| compound | symmetry | theory | modulus of rigidity [GPa] |
|---|---|---|---|
| Ba2MgAu3 | Fmmm | ML-DFT-r2SCAN | 14 |
| triclinic SrNi2O4 | P-1, No. 2 | ML-DFT-r2SCAN | 52 |
| tetragonal BaMgZn2In4 | P-421m, No. 113 | ML-DFT-r2SCAN | 26 |
| TiPdGe | P-62m | ML-DFT-r2SCAN | 68 |
| tetragonal RbIr2B2 | I4/mmm, No. 139 | ML-DFT-r2SCAN | 42 |
| tetragonal Sc3GeBi | P4/mbm, No. 127 | ML-DFT-PBEsol | 46 |
| rhombohedral FrBS2 | R-3c, No. 167 | ML-DFT-r2SCAN | 4.8 |
| tetragonal Cs3Mg2I2Cl5 | I4/mmm, No. 139 | ML-DFT-r2SCAN | 9 |
| tetragonal NiMnS3 | P4/mmm, No. 123 | ML-DFT-r2SCAN | 31 |
| TlBiTe2 | R-3m | ML-r2SCAN+D4 | 20 |
| Sc4C2SBr | Pmn21 | ML-r2SCAN+rVV10 | 73 |
| Co3InSn2 | P6/mmm | ML-DFT-PBEsol | 73 |
| monoclinic BaPt(AsO4)2 | C2/m, No. 12 | ML-DFT-r2SCAN | 35 |
| La7Th2Al3C6 | P-42m | ML-r2SCAN+rVV10 | 39 |
| monoclinic As2SSe2 | C2/m, No. 12 | ML-r2SCAN+rVV10 | 16 |
| tetragonal Sr2CaCu2 | P4/mbm, No. 127 | ML-DFT-r2SCAN | 14 |
| monoclinic Ti3NiSi3 | C2/m, No. 12 | ML-DFT-r2SCAN | 94 |
| cubic TaNb6In | Pm-3, No. 200 | ML-DFT-r2SCAN | 70 |
| monoclinic MgNi3P8O24 | C2, No. 5 | ML-r2SCAN+U | 54 |
| Hf3ZrPd2O12 | Pmn21 | ML-DFT-r2SCAN | 92 |
| orthorhombic YTi4Mn4Al9Cr4 | Pmma, No. 51 | ML-DFT-r2SCAN | 75 |
| tetragonal CoAgZn2 | P4/mmm, No. 123 | ML-DFT-r2SCAN | 49 |
| monoclinic Ca7Cu4Tc6O21 | P21/c, No. 14 | ML-r2SCAN+U | 69 |
| hexagonal Na3Be3GeAs2 | P-62m, No. 189 | ML-DFT-r2SCAN | 33 |